Estimates for ideal, clean interfaces

NiAl (110)/Ti3O (10-11) interface by ML-estimated r²SCAN+rVV10 => work of separation 3.25 J/m²
TiAl (101)/BaZnF4 (110) interface by ML-estimated r²SCAN+rVV10 (remark: this method failed a lab check: work of separation) => work of separation 1.38 J/m²
LiPd (0001)/Dy (10-10) interface by ML-estimated r²SCAN+rVV10 => work of separation 3.07 J/m²
Fd-3m SrPd2(100) on Pm-3m PaIr3(100) by ML-estimated r²SCAN+rVV10 => work of separation 3.32 J/m²